Formula & Theory & Remark & Result \\
\hline
Hg0.6875Zn0.3125Te/Hg0.1875Cd0.8125S0.4375Te0.5625 on CdTe(001) & ML-HSE06 with spin–orbit coupling & this method failed a lab check & E_v(first layer) - E_v(second layer) 0.41 eV \\
Co60Ni20Ta20 glass & ML-DFT-r2SCAN & a learned potential made the glass & formation energy relative to the pure elements 0.03 eV atom⁻¹ \\